These calculated values have been blurred a little, so none is exact

approximate HSE06 gives the S_O-V_O pair in monoclinic HfO2 (remark: S_O–v_O(+8) is lower with its parts further apart; S_O–v_O(+8) has rearranged away from the named sites; S_O–v_O(+8) may not be converged; S_O–v_O(+6) is lower with its parts further apart; S_O–v_O(+6) has rearranged away from the named sites; S_O–v_O(+6) may not be converged; the host may rearrange around S_O–v_O(+6); the host may rearrange around S_O–v_O(+8); a level of S_O–v_O may be missing) a charge transition level (+8/+6) below the conduction band minimum of 5.03 eV.